Estimates for ideal, clean interfaces

Q: What does estimated r2SCAN+rVV10 give for a W (110) (Pm3̄n)/BeF₂ (101̄0) (P3₁21) junction (remark: this method failed a lab check: work of separation)?
A: The work of separation is 0.97 J/m².